Values estimated by a neural network.

melt-quenched amorphous Si72C19N9 (density 2.439 g/cm³) was studied in ML-r²SCAN+rVV10 (remark: a learned potential made the glass), where its tensile modulus equals 150 GPa.
melt-quenched amorphous Co55B28C17 was studied in ML-DFT-r2SCAN (remark: a learned potential made the glass; the modulus is about 15% above a fully relaxed glass's), where its tensile modulus equals 209 GPa.
melt-quenched amorphous 62.4SiO2-17.6Al2O3-20PbO (mol%) was studied in ML-r²SCAN+rVV10 (remark: a learned potential made the glass), where its tensile modulus equals 63 GPa.
Within ML-r²SCAN+rVV10, melt-quenched amorphous 44.9B2O3-30.4SiO2-24.6MgO (mol%) (remark: a learned potential made the glass) is found to have a tensile modulus of 46.2 GPa.
Within ML-r²SCAN+rVV10, melt-quenched amorphous 53Bi2O3-47Y2O3 (mol%) (remark: a learned potential made the glass) is found to have a tensile modulus of 62 GPa.
melt-quenched amorphous 37.9Lu2O3-62.1HfO2 (mol%) was studied in ML-r²SCAN+rVV10 (remark: a learned potential made the glass), where its tensile modulus equals 133 GPa.
Within ML-r²SCAN+rVV10, amorphous Si59Ni41 oxynitride with 48% N (remark: a learned potential made the glass) is found to have a tensile modulus of 133 GPa.
melt-quenched amorphous 56Y2O3-44Ta2O5 (mol%) was studied in ML-r²SCAN+rVV10 (remark: a learned potential made the glass), where its tensile modulus equals 108 GPa.
melt-quenched amorphous 61.1SiO2-20.1B2O3-18.8K2O (mol%) was studied in ML-r²SCAN+rVV10 (remark: a learned potential made the glass), where its tensile modulus equals 32.3 GPa.
Within ML-DFT-r2SCAN, a-Fe56B36Mo8 (remark: a learned potential made the glass; the modulus is about 15% above a fully relaxed glass's) is found to have a tensile modulus of 217 GPa.
Within ML-r²SCAN+rVV10, melt-quenched amorphous Si0.53Ba0.27Zr0.2O1.28N0.3 (remark: a learned potential made the glass) is found to have a tensile modulus of 76 GPa.
Within ML-r²SCAN+rVV10, melt-quenched amorphous Si0.57Al0.27B0.16O1.654N0.087 (remark: a learned potential made the glass) is found to have a tensile modulus of 74 GPa.
melt-quenched amorphous 66.7HfO2-25.8SiO2-7.5Al2O3 (mol%) was studied in ML-r²SCAN+rVV10 (remark: a learned potential made the glass), where its tensile modulus equals 125 GPa.
Within ML-r²SCAN+rVV10, melt-quenched amorphous 68.4SiO2-28BaO-3.6Al2O3 (mol%) (remark: a learned potential made the glass) is found to have a tensile modulus of 56 GPa.
Within ML-r²SCAN+rVV10, amorphous Al46Zn40W14 oxide (remark: a learned potential made the glass) is found to have a tensile modulus of 97 GPa.
Within ML-r²SCAN+rVV10, melt-quenched amorphous 64.9SiO2-23.6B2O3-11.5Al2O3 (mol%) (remark: a learned potential made the glass) is found to have a tensile modulus of 53 GPa.
Within ML-r²SCAN+rVV10, melt-quenched amorphous 80HfO2-20PbO (mol%) (remark: a learned potential made the glass) is found to have a tensile modulus of 108 GPa.
Within ML-r²SCAN+rVV10, melt-quenched amorphous 90.1SiO2-9.9Ta2O5 (mol%) (remark: a learned potential made the glass) is found to have a tensile modulus of 66 GPa.
amorphous Y77B13Hf10 oxide was studied in ML-r²SCAN+rVV10 (remark: a learned potential made the glass), where its tensile modulus equals 113 GPa.
amorphous Zn52Zr39Ir9 oxide was studied in ML-r²SCAN+rVV10 (remark: a learned potential made the glass), where its tensile modulus equals 110 GPa.
melt-quenched amorphous 33.9In2O3-22Al2O3-30.5SnO2-13.6P2O5 (mol%) was studied in ML-r²SCAN+rVV10 (remark: a learned potential made the glass), where its tensile modulus equals 106 GPa.
melt-quenched amorphous Si59N34O7 (density 2.404 g/cm³) was studied in ML-r²SCAN+rVV10 (remark: a learned potential made the glass), where its tensile modulus equals 142 GPa.
Within ML-r²SCAN+rVV10, amorphous Sb47Ge14Se39 (remark: a learned potential made the glass) is found to have a tensile modulus of 25.8 GPa.
melt-quenched amorphous 46.2HfO2-18.3In2O3-24.9SnO2-10.7ZnO (mol%) was studied in ML-r²SCAN+rVV10 (remark: a learned potential made the glass), where its tensile modulus equals 125 GPa.
amorphous W94Si6 oxide was studied in ML-r²SCAN+rVV10 (remark: a learned potential made the glass), where its tensile modulus equals 39.3 GPa.
Within ML-r²SCAN+rVV10, amorphous Si48Al34B18 oxide (remark: a learned potential made the glass) is found to have a tensile modulus of 70 GPa.
Within ML-r²SCAN+rVV10, melt-quenched amorphous 52.1Ga2O3-18.8In2O3-29.1ZnO (mol%) (remark: a learned potential made the glass) is found to have a tensile modulus of 109 GPa.
Within ML-r²SCAN+rVV10, melt-quenched amorphous Ti73Ge10Se17 (remark: a learned potential made the glass) is found to have a tensile modulus of 114 GPa.
melt-quenched amorphous Ga22Si47Te31 was studied in ML-r²SCAN+rVV10 (remark: a learned potential made the glass), where its tensile modulus equals 56 GPa.
amorphous B60Si40 at 2.346 g/cm³ was studied in ML-r²SCAN+rVV10 (remark: a learned potential made the glass), where its tensile modulus equals 179 GPa.
Within ML-r²SCAN+rVV10, amorphous Si84B16 oxynitride with 35% N (remark: a learned potential made the glass) is found to have a tensile modulus of 111 GPa.
amorphous Al48B27As25 oxynitride with 31% N was studied in ML-r²SCAN+rVV10 (remark: a learned potential made the glass), where its tensile modulus equals 120 GPa.